Estimated by a model fitted to DFT

- Hf(0001) in contact with KTaO3(110) (cubic perovskite structure): ML-predicted r2SCAN+rVV10 (remark: this method failed a lab check: a work of adhesion's change between two substrates) work of separation W_sep 2.3 J m-2
- Ag2ZnSiO4(010)/MgSiN2(010) interface: ML-predicted r2SCAN+rVV10 work of separation W_sep 1.7 J m-2
- Ag(111) in contact with HfO2(110) (polar orthorhombic hafnia structure): ML-predicted r2SCAN+rVV10 (remark: this method failed a lab check: a work of adhesion's change between two substrates) work of separation W_sep 1 J m-2
- Ru5Si3(010)/Hf(10-10) interface: ML-predicted r2SCAN+rVV10 work of separation W_sep 4.9 J m-2
- MoC(10-10)/KN3(112) interface: ML-predicted r2SCAN+rVV10 (remark: this method failed a lab check: work of separation) work of separation W_sep 0.8 J m-2
- C2/m Y2Si2O7(010) on Pm-3m RbCaF3(100): ML-predicted r2SCAN+rVV10 work of separation W_sep 1.4 J m-2
- Pm-3m SrTiO3(100) on P-43m Cu3TaSe4(100): ML-predicted r2SCAN+rVV10 work of separation W_sep 1 J m-2
- PdHg(110)/rhombohedral Al2O3(01-12) interface: ML-predicted r2SCAN+rVV10 (remark: this method failed a lab check: work of separation) work of separation W_sep 0.7 J m-2
- Cmcm FeAl6(100) on P21/m Pt6Si5(001): ML-predicted r2SCAN+rVV10 work of separation W_sep 3 J m-2
- ZrSiSe(001)/BaSrTi2O6(110) [perovskite (100)] interface: ML-predicted r2SCAN+rVV10 (remark: this method failed a lab check: work of separation) work of separation W_sep 0.5 J m-2
- Gd3BiO3(100)/PdS2(001) interface: ML-predicted r2SCAN+rVV10 work of separation W_sep 1.2 J m-2
- Ir3Si4(100)/tetragonal HfO2(001) interface: ML-predicted r2SCAN+rVV10 (remark: this method failed a lab check: work of separation) work of separation W_sep 1.6 J m-2
- I4/mmm MoSi2(001) on P63/mcm Sc5Si3(0001): ML-predicted r2SCAN+rVV10 work of separation W_sep 3.2 J m-2
- AgLaOS(102)/InGaAs2(100) [zincblende (110)] interface: ML-predicted r2SCAN+rVV10 work of separation W_sep 0.8 J m-2
- Ca2Sn(001)/AlN(11-20) interface: ML-predicted r2SCAN+rVV10 work of separation W_sep 1.3 J m-2
- MoSi2(001)/LaBr3(11-20) interface: ML-predicted r2SCAN+rVV10 (remark: this method failed a lab check: work of separation) work of separation W_sep 0.5 J m-2